Surrogate-model predictions for known or invented materials

Ag3SbSe2S2 (space group #5), H(i) / ML-r2SCAN+rVV10 with HSE06 band edges (remark: further charges may be stable) / transition level below conduction band (0/-1) 0.16 eV
Na2GaAlTe4 (space group I-4), Te vacancy / ML-r2SCAN+rVV10 with HSE06 band edges (remark: further charges may be stable) / transition level below conduction band (0/-1) 0.79 eV
AgZnGaTe3 (space group Cm), Co on Ga's site / ML-HSE (remark: further charges may be stable) / transition level below conduction band (0/-1) 0.96 eV
GaP (space group P63mc), S on P's site / ML-HSE (remark: further charges may be stable) / transition level below conduction band (0/-1) 0.01 eV
CdGa4Sb4Se (space group #160), Fe(Ga) / ML-r2SCAN with HSE06 band edges (remark: further charges may be stable) / transition level below conduction band (0/-1) 0.64 eV
In4AsP3 (space group Amm2), C on P's site / ML-HSE (remark: further charges may be stable) / transition level below conduction band (0/-1) 1.07 eV
fluorite-type O2Ge, V(O) / ML-r2SCAN with HSE06 band edges (remark: further charges may be stable) / transition level below conduction band (0/-1) 0.10 eV
Cu2MgSiSe3S (space group #8), Al(Si) / ML-r2SCAN with HSE06 band edges (remark: further charges may be stable) / transition level below conduction band (0/-1) 2.08 eV
Cu2CdGeTe2Se2 (space group #42), Sb(Ge) / ML-HSE (remark: further charges may be stable) / transition level below conduction band (0/-1) 0.01 eV
ScAlSe3 (space group #167), V(Se) / ML-r2SCAN with HSE06 band edges (remark: further charges may be stable) / transition level below conduction band (0/-1) 0.10 eV
AgNbO3 (space group Fd-3m), Ag vacancy / ML-r2SCAN with HSE06 band edges (remark: further charges may be stable) / transition level below conduction band (0/-1) 2.49 eV
ordered Mg0.5Cd0.5Te (space group #160), Li(Cd) / ML-r2SCAN+rVV10 with HSE06 band edges (remark: further charges may be stable) / transition level below conduction band (0/-1) 2.09 eV
Mg4P6N12Se (space group #217), N(Se) / ML-HSE (remark: further charges may be stable) / transition level below conduction band (0/-1) 4.52 eV
BaNaSbSe3 (space group #11), Ba(Sb) / ML-HSE (remark: further charges may be stable) / transition level below conduction band (0/-1) 1.43 eV
Y3OPS2 (space group #12), F(S) / ML-r2SCAN with HSE06 band edges (remark: further charges may be stable) / transition level below conduction band (0/-1) 0.01 eV
CsTlCuVTe4 (space group #9), v(Tl) / ML-HSE (remark: further charges may be stable) / transition level below conduction band (0/-1) 1.04 eV
YTi2SbSe7 (space group #9), Ti(i) / ML-HSE (remark: further charges may be stable) / transition level below conduction band (0/-1) 0.09 eV
Cu2MgGeSe2S2 (space group #31), As(Se) / ML-HSE (remark: further charges may be stable) / transition level below conduction band (0/-1) 1.12 eV
Ba9Hg2Zn4O14 (space group #12), V(Hg) / ML-r2SCAN with HSE06 band edges (remark: further charges may be stable) / transition level below conduction band (0/-1) 1.81 eV
RbLi4NbO5 (space group P-1), N on O's site / ML-r2SCAN with HSE06 band edges (remark: further charges may be stable) / transition level below conduction band (0/-1) 3.68 eV
Dy2SiAs3 (space group #12), Sn(As) / ML-HSE (remark: further charges may be stable; 4f levels left out) / transition level below conduction band (0/-1) 0.57 eV
SrMg2P2 (space group #164), Si(P) / ML-r2SCAN with HSE06 band edges (remark: further charges may be stable) / transition level below conduction band (0/-1) 1.24 eV
ThOSe (space group #129), H(O) / ML-HSE (remark: further charges may be stable) / transition level below conduction band (0/-1) 0.34 eV
ScInTe3 (space group Cmc21), N on Te's site / ML-HSE (remark: further charges may be stable) / transition level below conduction band (0/-1) 1.10 eV
CrO3 (space group #40), P(Cr) / ML-r2SCAN+rVV10 with HSE06 band edges (remark: further charges may be stable) / transition level below conduction band (0/-1) 1.01 eV
Ag2MgSiSe3S (space group #8), Al(Si) / ML-r2SCAN with HSE06 band edges (remark: further charges may be stable) / transition level below conduction band (0/-1) 1.75 eV
Ge2SSe (space group Pm), N on S's site / ML-HSE (remark: further charges may be stable) / transition level below conduction band (0/-1) 0.82 eV
Nb2Ir2GaSb (space group #122), Ta(Sb) / ML-r2SCAN with HSE06 band edges (remark: further charges may be stable) / transition level below conduction band (0/-1) 0.20 eV
ZnAs2 (space group #14), Mo(As) / ML-HSE (remark: further charges may be stable) / transition level below conduction band (0/-1) 0.27 eV
Al7BN8 (space group #8), Eu(Al) / ML-r2SCAN with HSE06 band edges (remark: further charges may be stable) / transition level below conduction band (0/-1) 2.27 eV
C (space group #227), Te(C) / ML-HSE (remark: further charges may be stable) / transition level below conduction band (0/-1) 0.75 eV